Surrogate-model predictions

formula & symmetry & case & theory & remark & result \\
\hline
2H-AlN & - & C on N's site next to interstitial N & ML-predicted HSE06 & shallow levels aren't counted & transition level above valence band (+3/+2) 0.46 eV \\
rhombohedral LaAlO3 & R-3c & single Re atom replacing Al as a nearest neighbour of one As atom in place of a host La atom & ML-HSE06 & shallow levels aren't counted & transition level above valence band (+5/+4) 1.84 eV \\
beta-Si3N4 & - & Na_Si substitution beside Fe at a Si site & ML-predicted HSE06 & shallow levels aren't counted & -2/-3 ionization level above the VBM 2.6 eV \\
B4 ZnO & - & Mo on Zn's site next to Nb on Zn's site & ML-predicted HSE06 & shallow levels aren't counted & ε(+6/+5) − E_V 0.17 eV \\
polar orthorhombic HfO2 & Pca21 & one Al atom in place of a host Hf atom with Nb occupying one Hf site as its nearest neighbour & ML-predicted HSE06 & shallow levels aren't counted & +1/0 ionization level above the VBM 0.86 eV \\
rutile SnO2 & - & complex of Nb replacing a Sn atom and a Mn_i interstitial & estimated HSE06 & shallow levels aren't counted & thermodynamic +2/+1 level above the valence band 2.33 eV \\
zinc-blende SiC & - & first-neighbour pair formed by Ge on the C sublattice and one F atom in an interstitial position & ML-estimated HSE06 & shallow levels aren't counted & ε(+2/+1) referenced to the valence band edge 0.27 eV \\
baddeleyite (ZrO2) & - & Be on Zr's site next to Ti on Zr's site & ML-estimated HSE06 & shallow levels aren't counted & 0/-2 level, VBM-referenced 1.47 eV \\
alpha-quartz SiO2 & P3221 & Lu on the Si sublattice directly beside the B_Si substitutional defect & ML-HSE06 & shallow levels aren't counted & position of the -1/-2 level above the VBM 3.86 eV \\
wurtzite GaN & - & interstitial Fe next to interstitial Ga & ML-predicted HSE06 & shallow levels aren't counted & thermodynamic +1/0 level above the valence band 3.07 eV \\
Hf0.5Zr0.5O2 in hafnia's polar orthorhombic form, with Hf and Zr in alternate (001) planes & - & titanium substituting for hafnium paired with a fluorine atom at an interstitial site & ML-HSE06 & shallow levels aren't counted & thermodynamic -2/-3 level above the valence band 5.09 eV \\
hafnon (HfSiO4) & - & La_Hf-Be_i complex & ML-HSE06 & shallow levels aren't counted & thermodynamic -1/-3 level above the valence band 7.07 eV \\
diamond & - & hydrogen interstitial beside a chromium interstitial & ML-HSE06 & shallow levels aren't counted & +1/0 ionization level above the VBM 3.45 eV \\
bixbyite In2O3 & Ia-3 & Mo on In's site next to P on In's site & surrogate HSE06 & shallow levels aren't counted & transition level above valence band (+4/+3) 1.74 eV \\
zinc-blende ZnTe & - & Te substituting for Zn with one Be atom in place of a host Zn atom as its nearest neighbour & ML-predicted HSE06 & shallow levels aren't counted & thermodynamic +1/0 level above the valence band 0.42 eV \\
rutile GeO2 & P42/mnm & Si_Ge-Y_Ge pair & estimated HSE06 & shallow levels aren't counted & transition level above valence band (0/-1) 0.79 eV \\
rutile TiO2 & - & substitutional Ga on the Ti sublattice next to interstitial Ni & ML-HSE06 & shallow levels aren't counted & (0/-1) level measured from the valence band maximum 2.82 eV \\
θ-Al2O3 & - & V_Al-Li_i complex & ML-estimated HSE06 & shallow levels aren't counted & location of ε(0/-1) above the valence band edge 1.08 eV \\
hexagonal La2O3 & - & Si on La's site next to interstitial Cr & ML-estimated HSE06 & shallow levels aren't counted & transition level above valence band (+1/-1) 4.42 eV \\
α-SnO & P4/nmm & one Cd atom in place of a host Sn atom adjacent to an interstitial Na atom & surrogate HSE06 & shallow levels aren't counted & location of ε(+1/-1) above the valence band edge 0.19 eV \\